- Y$_{4}$Si$_{3}$O$_{12}$ (I$\bar{4}$3d), pair of Y_Si and Si_Y antisite defects, charge: 0: ML-r²SCAN total energy change on exchanging the positions of two nearby atoms 4.7 eV
- CaGa$_{2}$SnAs$_{4}$ (I$\bar{4}$2m), Li dopant on a Ca site (Li$_\text{Ca}$), under the most favorable growth conditions for the defect: ML-r2SCAN+rVV10 with HSE06 band edges (remark: further charges may be stable) midgap formation energy 0.3 eV
- NbAu$_{2}$(10$\bar{1}$0) (P6/mmm)/Zn$_{2}$SnO$_{4}$(101) (Imma) [spinel (111)] interface: ML-r2SCAN+rVV10 (remark: this method failed a lab check) work of separation (WoS) 3.0 J/m2
- amorphous Sb87La13 oxide: ML-r²SCAN (remark: a learned potential made the glass) estimated bandgap with tail states 2.5 eV
- PdCu$_{3}$/3C-SiC(001) interface: ML-r2SCAN with HSE06 band edges (remark: this method failed a lab check) n-type barrier height 0.7 eV
- amorphous Sc84Si10Ti6 oxide: an ML model of a learned potential mass density ρ$_{m}$ 3.7 g/cm^3
- Ba2SrAlSi2 (Ibam): ML-r2SCAN, from the Fermi surface mean intraband plasma frequency 1.8 eV
- ScAlN$_{2}$(110) (Pmc2$_{1}$) [wurtzite (10-10)] covered by TaB$_{2}$(0001) (P6/mmm): ML-r2SCAN+rVV10 with HSE06 band edges (remark: this method failed a lab check) n-type barrier height 1.4 eV